Estimated by a model fitted to DFT

formula	theory	remark	work of separation [J/m²]
TaN(10-11) [P-62m]/orthorhombic CaMnO3(010) junction	ML-r²SCAN+rVV10	this method failed a lab check: work of separation	2.9
Hf(0001) on YAlO3(010) (orthorhombic perovskite structure)	ML-r²SCAN+rVV10	this method failed a lab check: a work of adhesion's change between two substrates	3.2
SiC(110) [F-43m]/rock-salt NiO(100) junction	ML-r²SCAN+rVV10	-	2.3
orthorhombic YGe(010)/TaN(11-20) [P-6m2] junction	ML-r²SCAN+rVV10	-	3
orthorhombic HfSi(001)/WC-type MoP(10-10) junction	ML-r²SCAN+rVV10	-	2.6
bcc W(110)/orthorhombic BaCu2Se2(001) junction	ML-r²SCAN+rVV10	this method failed a lab check: work of separation	2.9
Pm-3m SrHg(100) on R-3m RbTbSe2(10-11)	ML-r²SCAN+rVV10	this method failed a lab check: work of separation	0.8
orthorhombic AuSn4(001)/TaN(11-20) [P-6m2] junction	ML-r²SCAN+rVV10	-	2.1